compound & space group & system & theory & migration barrier [eV] \\
\hline
tetragonal ZnMgSiO$_{4}$ & I4/mcm, no. 140 & Zn vacancy hopping, ion charge: 1, path: the easiest & ML-HSE06 on a learned potential's paths & 0.6 \\
cubic Mg$_{6}$GeO$_{8}$ & Fm-3m, no. 225 & O vacancy hopping, ion charge: -2, path: the easiest & ML-r2SCAN on a learned potential's paths & 2.0 \\